Estimated by a model fitted to DFT

| compound | space group | system | functional | result |
|---|---|---|---|---|
| monoclinic HfO₂ | P2₁/c | nearest-neighbor Y_Hf–Mnᵢ pair | ML-estimated DFT-HSE06 | binding energy (positive if they attract) (Y_Hf(-1) + Mn_i(+2) → Y_Hf–Mn_i(+1)) 0.7 eV |
| h-BN | P6₃/mmc | nearest-neighbor Be_B–Oᵢ pair | ML-DFT-HSE06 | binding energy (positive if they attract) (Be_B(0) + O_i(0) → Be_B–O_i(0)) 1.85 eV |